Estimated by a model fitted to DFT

monoclinic HfO2, Li on the Hf sublattice with Nb on the Hf sublattice as its nearest neighbour by ML-predicted HSE06 (remark: shallow levels aren't counted) => (-3/-4) level measured from the valence band maximum 5.29 eV
4H-SiC, substitutional N on the Si sublattice diffusing with a Si vacancy, q = +2 by estimated r2SCAN => energy barrier for diffusion (excluding formation) 6.8 eV
wurtzite GaN, complex of an Y_Ga substitution and a hydrogen interstitial by ML-predicted HSE06 => binding energy (positive if they attract) (Y_Ga(0) + H_i(-1) → Y_Ga–H_i(-1)) 0.55 eV